Estimates, from a fitted model

# ML-estimated C33 [GPa]; ML-estimated atomic volume [Å³]; ML-estimated formation energy [eV/at.]; ML-estimated melting point [K]; ML-estimated highest Γ-point phonon frequency [cm⁻¹]
Ti0.92Au0.08B1.97: 416 8.7 -1.0 3075 904
Mg0.99Mn0.01H2O2: 48.8 8.2 -1.9 1013 4014
PrMg2P2C [I4/mmm, No. 139]: 123 19.0 -0.79 1570 787
Ti5GeC2: 315 13.5 -0.9 2515 643
KTlSO4: 46.5 16.8 -1.7 853 1099
Au0.5Sb0.5SnTb: 123 25 -0.8 1475 177
Cr4H3In6O18: 251 10.7 -1.9 1628 1498
ordered Rb0.5Na0.5TbS2: 84 25 -2.1 1805 279
CuOsF6: 74 13.2 -1.8 707 607
Tb0.2Ce0.8: 51 33 -0.08 902 169
Zr6In2Pt: 167 22 -0.54 1856 230
HoRuGe: 194 18.2 -0.78 1930 255
LiYCl4: 51 24 -2.4 843 304
Ti0.4Al1.6: 186 16.2 -0.31 1429 366
CeZrCo: 111 21 -0.27 1166 239
GaAsS4: 43.0 24 -0.42 923 439
Cu3C2F8: 52 12.7 -1.5 481 1248
Zr0.8Ce0.2O2: 275 12.0 -3.8 2273 731
Sr2SeBr6: 34.5 32 -1.6 862 214